Throughout this document, values are a machine-learned model's estimates of what the named functional would produce, not calculations or measurements. Some random noise has been added.

For reference, the ML-HSE06 neutral-pair binding energy (positive when the pair is more stable than its separate neutral parts) for the first-neighbour pair formed by interstitial Zn and C on the O sublattice in hexagonal La2O3 is about 4.3 eV.
Based on ML-HSE06, the binding energy (drop in energy from two distant neutral defects to one neutral pair) for C at a site normally held by Se and Ag substituting for W in adjacent positions in the monolayer WSe2 lattice is estimated at 0.92 eV.
Method: ML-HSE06; property: defect binding energy (pair and separate parts all uncharged, positive means bound); structure: N occupying one O site immediately neighbouring Ti at an interstitial site in GeO2 (P42/mnm); value: about 3.7 eV.
The neutral-pair binding energy (positive when the pair is more stable than its separate neutral parts) for Sn on the B sublattice in the first coordination shell of interstitial Zr in bulk hexagonal BN, according to ML-HSE06, is 3.40 eV.
Evaluating the neutral-state binding energy for one Ag atom in place of a host Si atom as a nearest neighbour of Bi occupying one O site in SiO2 (P3221) with ML-HSE06 gives 6.12 eV.
Question: For rock-salt MgO with one Be atom in place of a host Mg atom sitting right next to the V_O defect, what is the defect-pair binding energy (all species neutral, positive for attraction) in ML-HSE06? Answer: 0.31 eV.
The ML-HSE06 neutral-state binding energy for Li at an interstitial site in the first coordination shell of an extra Zr atom between lattice sites in BAs is 1.4 eV.
For interstitial Pd next to substitutional Cl on the C site in 4H-SiC (remark: all defects neutral), the defect-defect binding energy expected from ML-HSE06 is 2.29 eV.
What does ML-HSE06 give for the pair stabilization energy (energy saved by combining two neutral defects into a neutral complex) of the Zr-on-Al substitution next to N at an interstitial site in θ-Al2O3? about 4.79 eV.
The complex binding energy (sum of the two neutral formation energies minus that of the neutral pair) that ML-HSE06 assigns to a single C interstitial and the V_Ce defect in adjacent positions in the fluorite CeO2 lattice is 3.5 eV.
Q: What is the ML-HSE06 complex binding energy (sum of the two neutral formation energies minus that of the neutral pair) for a defect pair in α-Al2O3 with an extra Pt atom between lattice sites next to S occupying one O site? A: about 0.7 eV.
In the ML-HSE06 description of Ge substituting for Al in the first coordination shell of one Cr atom in an interstitial position in α-Al2O3, the neutral-pair binding energy is 0.9 eV.
Next is LaAlO3 (R-3c) containing Zn on the Al sublattice and Pt occupying one Al site as nearest neighbours, where ML-HSE06 puts the binding energy (drop in energy from two distant neutral defects to one neutral pair) at about 0.94 eV.
Within ML-HSE06, the pairing energy (isolated neutral defects minus neutral pair, positive if bound) for an interstitial Al atom directly beside substitutional O on the N site in GaN (P63mc) comes to about 0.15 eV.
Within the ML-HSE06 approximation, the pair dissociation energy (energy needed to split the neutral pair into isolated neutral defects) for Cr at an interstitial site and Y at a site normally held by Zn side by side in zinc-blende ZnSe takes the value 0.3 eV.
Within the ML-HSE06 approximation, the pair stabilization energy (energy saved by combining two neutral defects into a neutral complex) for the 1NN complex of Sb at a site normally held by Ge with one Br atom in place of a host O atom in GeO2 (P3121) takes the value 0.6 eV.
What does ML-HSE06 give for the pair binding strength (energy by which the neutral pair lies below its separate neutral constituents) of the Ag interstitial next to interstitial Co in β-Ga2O3? 0.18 eV.
